## ζ-Fe2N-type W₂C(010) on an orthorhombic CaTiO₃(010) substrate
ML-r²SCAN+rVV10 with HSE06 band edges results
remark: this method failed a lab check
Schottky barrier to the conduction band: 0.47 eV

## hexagonal PdTe(10-10) on an α-CaF₂(110) substrate
ML-r²SCAN+rVV10 with HSE06 band edges results
remark: this method failed a lab check
Schottky barrier to the conduction band: 5.23 eV

## L12 Ni₃Si(110) on a hexagonal CdS(10-10) substrate
ML-r²SCAN+rVV10 with HSE06 band edges results
remark: this method failed a lab check
Schottky barrier to the conduction band: 0.33 eV

## hexagonal YSi₂(10-11) on a tetragonal HgCdTe₂(001) [zincblende (100)] substrate
ML-r²SCAN+rVV10 with HSE06 band edges results
remark: this method failed a lab check
Schottky barrier to the conduction band: -0.23 eV

## monoclinic CoGe(100) on a cubic PtP₂(100) substrate
ML-r²SCAN+rVV10 with HSE06 band edges results
remark: this method failed a lab check
Schottky barrier to the conduction band: 1.00 eV

## Pm-3m Ni3Si(111) on Fd-3m ZnGa2O4(111)
ML-r²SCAN+rVV10 with HSE06 band edges results
remark: this method failed a lab check
Schottky barrier to the conduction band: 1.25 eV

## MgCu2-type ScNi₂(100) on a cubic HfO₂(110) substrate
ML-r²SCAN+rVV10 with HSE06 band edges results
remark: this method failed a lab check
Schottky barrier to the conduction band: 1.41 eV

## cubic ZrRu(111) on a cubic K₂Pt(111) substrate
ML-r²SCAN+rVV10 with HSE06 band edges results
remark: this method failed a lab check
Schottky barrier to the conduction band: -0.09 eV